| Formula | Symmetry | System | Theory | Remark | Result |
|---|---|---|---|---|---|
| Pd₃Pt₃SnSi₂ | P6̄ | - | ML-r2SCAN meta-GGA | - | rigidity modulus 50 GPa |
| a-Ti–Si–Nb–O (18 at.% Ti, 11.1 at.% Si, 3.6 at.% Nb and 67.3 at.% O) | - | - | ML-r2SCAN meta-GGA | a learned potential made the glass | static relative permittivity 13.8 |
| MgSb₂O₆(100)/RbHoO₂(101̄4) interface, lattice match 3 | - | - | ML-r2SCAN+rVV10 | this method failed a lab check | work of separation 0.92 J m-2 |
| a-AgGeTe (atomic ratio Ag:Ge:Te = 59:21:20) | - | - | ML-r2SCAN+rVV10 | a learned potential made the glass | density (d) 7.93 g/cm³ |
| crystalline Hf₃NbN₄ gate on a-SiO₂ | - | - | ML-r2SCAN meta-GGA | a learned potential made the glass; this method failed a lab check | effective work function (EWF) 4.76 eV |
| CsYZrSc₃AlO₁₀ | Pc | - | ML-HSE06 hybrid DFT | - | estimated energy band gap 5.50 eV |
| BaSnF6 | R-3 | interstitial H, in the growth that favours it most | ML-r2SCAN with HSE06 band edges | further charges may be stable | formation energy for E_F in the middle of the band gap 0.15 eV |
| La in Ni at 750 K | - | - | ML-r2SCAN meta-GGA | - | free energy of solute segregation to grain boundaries -2.19 eV |